Machine-learning estimates, not calculations

We ran ML-estimated HSE06 on Si on As's site next to interstitial Co in zinc-blende GaAs in F-43m and found that its pairing energy (positive means attraction) for Si_{As}^{-} + Co_{i}^{+} -> (Si_{As}-Co_{i})^{0} is 0.48 eV.
We ran ML-estimated HSE06 on interstitial indium (In_{i}) diffusion in tetragonal ZrO2 (q = +3) and found that its migration barrier is 2.1 eV.
When magnesium on the hafnium site adjacent to an interstitial vanadium atom in monoclinic HfO2 in P2_1/c, No. 14 is calculated with ML-HSE06, the pairing energy (positive means attraction) for Fermi energy at the conduction band edge is -0.12 eV.
We ran ML-HSE06 on a nearest-neighbor Se_{N}–Cr_{i} pair in hexagonal GaN and found that its pairing energy (positive means attraction) for neutral pair from neutral constituents is 0.19 eV.
We ran estimated HSE06 on a nearest-neighbor Bi_{Si}–Na_{i} pair in diamond cubic Si in Fd-3m, No. 227 and found that its pairing energy (positive means attraction) for neutral pair from neutral constituents is 0.18 eV.
We ran ML-HSE06 on a nearest-neighbor Mn_{Ga}–N_{i} pair in InGaZnO4 in P2/m, No. 10 (ordered alloy) and found that its pairing energy (positive means attraction) for Mn_{Ga}^{0} + N_{i}^{-} -> (Mn_{Ga}-N_{i})^{-} is 0.46 eV.
We ran ML-r2SCAN on interstitial sulfur (S_{i}) diffusion in fluorite-type CaF2 (q = 0) and found that its migration barrier is 0.76 eV.
We ran ML-predicted HSE06 on a nearest-neighbor C_{O}–Mn_{Zn} pair in wurtzite ZnO (remark: shallow levels aren't counted) and found that its (2+/+) level's depth below the conduction band minimum is 1.75 eV.
When a nearest-neighbor As_{Si}–Y_{Si} pair in α-quartz SiO2 is calculated with ML-predicted HSE06, the pairing energy (positive means attraction) for As_{Si}^{-} + Y_{Si}^{-} -> (As_{Si}-Y_{Si})^{2-} is -0.36 eV.
When V_{Co}-mediated S_{Co} diffusion in fluorite-type CoSi2 is calculated with surrogate r2SCAN, the migration barrier is 2.82 eV.
We ran ML-predicted HSE06 on a nearest-neighbor C_{Mg}–Na_{Mg} pair in MgO in Fm-3m, No. 225 (remark: shallow levels aren't counted) and found that its (2-/3-) level relative to the valence band maximum is 6.05 eV.
We ran surrogate HSE06 on a nearest-neighbor Ag_{Si}–P_{N} pair in β-Si3N4 in P6_3/m, No. 176 and found that its pairing energy (positive means attraction) for Ag_{Si}^{0} + P_{N}^{0} -> (Ag_{Si}-P_{N})^{0} is 3.34 eV.
When a nearest-neighbor Ga_{O}–Co_{i} pair in α-Al2O3 is calculated with estimated HSE06, the pairing energy (positive means attraction) for Ga_{O}^{+} + Co_{i}^{2+} -> (Ga_{O}-Co_{i})^{3+} is 0.36 eV.
We ran ML-predicted HSE06 on S on Ge's site next to interstitial O in diamond-cubic Ge in Fd-3m and found that its pairing energy (positive means attraction) for Fermi energy at the conduction band edge is 0.62 eV.
When interstitial cobalt (Co_{i}) diffusion in 3C-SiC (q = 0) is calculated with surrogate r2SCAN, the migration barrier is 1.61 eV.
We ran ML-HSE06 on a nearest-neighbor B_{Ge}–Na_{i} pair in alpha-quartz GeO2 (remark: shallow levels aren't counted) and found that its (+/0) level's depth below the conduction band minimum is 4.51 eV.